Machine-learning estimates, not calculations

{"formula": "I4/m Ti5Te4(110) on P4/nmm PbClF(001)", "xc": "estimated r2SCAN+rVV10", "remark": "this method failed a lab check: work of separation", "work of separation per unit area [J m⁻²]": 0.27}
{"formula": "Fm-3m PbTe(100) on P63/mmc InGaO3(10-12)", "xc": "estimated r2SCAN+rVV10", "work of separation per unit area [J m⁻²]": 0.67}
{"formula": "Pmmn TaNi3(001) on P-3m1 ZrS2(0001)", "xc": "estimated r2SCAN+rVV10", "remark": "this method failed a lab check: work of separation", "work of separation per unit area [J m⁻²]": 1.52}
{"formula": "body-centered cubic V(100) on a face-centered cubic Pt(110) substrate", "xc": "estimated r2SCAN+rVV10", "work of separation per unit area [J m⁻²]": 6.07}
{"formula": "ε-Ni3N(11-21) on a hexagonal Hf(10-11) substrate", "xc": "estimated r2SCAN+rVV10", "work of separation per unit area [J m⁻²]": 5.94}
{"formula": "cubic SrHg(100) on a tetragonal SrGa4(112) substrate", "xc": "estimated r2SCAN+rVV10", "work of separation per unit area [J m⁻²]": 1.31}
{"formula": "CuAu-I-type MnPt(001) on a marcasite-type NiSb2(101) substrate", "xc": "estimated r2SCAN+rVV10", "work of separation per unit area [J m⁻²]": 2.5}
{"formula": "hexagonal TaS2(0001) on a rhombohedral KYS2(10-14) substrate", "xc": "estimated r2SCAN+rVV10", "remark": "this method failed a lab check: work of separation", "work of separation per unit area [J m⁻²]": 0.47}
{"formula": "tetragonal CoSn2(101) on a hexagonal Dy(0001) substrate", "xc": "estimated r2SCAN+rVV10", "work of separation per unit area [J m⁻²]": 2.6}
{"formula": "cubic Fe(110) on an orthorhombic PtF4(010) substrate", "xc": "estimated r2SCAN+rVV10", "remark": "this method failed a lab check: work of separation", "work of separation per unit area [J m⁻²]": 3.13}
{"formula": "P63/mmc Co(0001) on P21/m PbTi3O7(100)", "xc": "estimated r2SCAN+rVV10", "remark": "this method failed a lab check: work of separation", "work of separation per unit area [J m⁻²]": 0.86}
{"formula": "orthorhombic Bi2TeO6(010) on a tetragonal Si3Ge(112) [diamond structure (110)] substrate", "xc": "estimated r2SCAN+rVV10", "work of separation per unit area [J m⁻²]": 2.9}
{"formula": "face-centered cubic Pt(110) on a monoclinic Nb2Se3(10-1) substrate", "xc": "estimated r2SCAN+rVV10", "work of separation per unit area [J m⁻²]": 1.86}
{"formula": "tetragonal Nb3Si(110) on an ε-ZnO2H2(001) substrate", "xc": "estimated r2SCAN+rVV10", "remark": "this method failed a lab check: work of separation", "work of separation per unit area [J m⁻²]": 2.51}
{"formula": "R-3m CdCN2(01-12) on Pm-3m K3AuO(110)", "xc": "estimated r2SCAN+rVV10", "work of separation per unit area [J m⁻²]": 0.43}
{"formula": "tetragonal BiOBr(001) on an orthorhombic SrSnO3(101) substrate", "xc": "estimated r2SCAN+rVV10", "work of separation per unit area [J m⁻²]": 0.44}